Estimated by a model fitted to DFT

* bixbyite In2O3, Cu at a site normally held by In and C substituting for O side by side: surrogate HSE06 (remark: shallow levels aren't counted) transition level below conduction band (+4/+2) 0.84 eV